Task: estimate the ML-r2SCAN+rVV10 result for amorphous As<sub>27</sub>Se<sub>73</sub> (remark: a learned potential made the glass).
Answer: density 4.3 g/cm³

Task: estimate the ML-r2SCAN+rVV10 result for a stack of two CrAgP<sub>2</sub>S<sub>6</sub> monolayers (remark: this method failed a lab check).
Answer: work of separation 0.25 J/m²

Task: estimate the ML-r2SCAN+rVV10 result for monolayer SnS2 on ZrC(100).
Answer: unrelaxed work of separation 0.9 J/m²

Task: estimate the ML-r2SCAN+rVV10 with HSE06 band edges result for 1L SnSe supported on Ta(111) (remark: this method failed a lab check).
Answer: electron barrier 0.8 eV

Task: estimate the ML-DFT (r2SCAN) result for a GaLu/a-SiO<sub>2</sub> stack (remark: a learned potential made the glass; this method failed a lab check).
Answer: effective work function 3.5 eV

Task: estimate the ML-r2SCAN+rVV10 with HSE06 band edges result for hexagonal MoSe<sub>2</sub>(0001) with a chalcopyrite CaGeN<sub>2</sub>(001) overlayer.
Answer: valence offset (film less substrate) -0.2 eV

Task: estimate the ML-r2SCAN+rVV10 result for amorphous 61.4SnO<sub>2</sub>–13.6Bi<sub>2</sub>O<sub>3</sub>–25TeO<sub>2</sub> (mol%) (remark: a learned potential made the glass).
Answer: formation energy -1.6 eV/atom

Task: estimate the ML-DFT (r2SCAN) result for tetragonal Cs<sub>5</sub>Au<sub>6</sub> [P4/mmm].
Answer: estimated band gap 0.0 eV

Task: estimate the ML-DFT (r2SCAN) result for monoclinic CrNb<sub>4</sub>V<sub>2</sub>SiO<sub>20</sub> (10-1) [P2].
Answer: ionization potential 8.0 eV

Task: estimate the ML-r2SCAN+rVV10 result for a stack of two Ni<sub>2</sub>Pd<sub>3</sub>Te<sub>5</sub> monolayers (remark: this method failed a lab check).
Answer: work of separation 0.64 J/m²

Q: What does ML-r2SCAN+rVV10 give for hexagonal Mg(10-11)/monoclinic Ga<sub>4</sub>GeO<sub>8</sub>(20-1), fit 2 (remark: this method failed a lab check)?
A: The work of separation is 1.5 J/m².

Task: estimate the ML-r2SCAN+rVV10 with HSE06 band edges result for cubic PbS(110) with a cubic InSb(110) overlayer.
Answer: valence offset (film less substrate) 0.5 eV

Q: What does ML-r2SCAN+rVV10 give for monoclinic Rb<sub>3</sub>Bi<sub>2</sub>ScS<sub>6</sub> [C2/m]?
A: The mean electron effective mass is 0.6 electron masses.

Q: What does ML-r2SCAN+rVV10 give for Sr3GeI2 [Immm]?
A: The shear modulus is 16 GPa.

Q: What does an ML model of a dielectric-dependent hybrid + SOC give for a PbHfO<sub>3</sub>/SrZrO<sub>3</sub> heterostructure, (001) orientation, at the in-plane lattice constant of PrScO<sub>3</sub> (remark: this method failed a lab check)?
A: The hole barrier from the first layer into the second is 1.3 eV.

Task: estimate the ML model of a learned potential result for amorphous 36.1Ta<sub>2</sub>O<sub>5</sub>–63.9SiO<sub>2</sub> (mol%).
Answer: density 4.6 g/cm³